Machine-learning estimates, not calculations

Calculations on La on Al's site next to interstitial Al in alpha-Al2O3 (space group R-3c) with ML-HSE06 yield a complex binding energy (energy released on pairing) for (La_Al–Alᵢ)⁺³ from La_Al⁰ + Alᵢ⁺³ of 0.66 eV.
Calculations on the chromium-fluorine pair (Crᵢ–Fᵢ) in C (space group Fd-3m) with surrogate HSE06 yield a complex binding energy (energy released on pairing) for (Crᵢ–Fᵢ)⁺¹ from Crᵢ⁺² + Fᵢ⁻¹ of 3.02 eV.